1L GaTe in contact with CuZn(110) by ML-r²SCAN+rVV10 with HSE06 band edges (remark: this method failed a lab check) → Schottky barrier to the conduction band 0.58 eV
1L BiOI in contact with Ca₂N by ML-r²SCAN+rVV10 with HSE06 band edges (remark: this method failed a lab check) → Schottky barrier to the conduction band -0.73 eV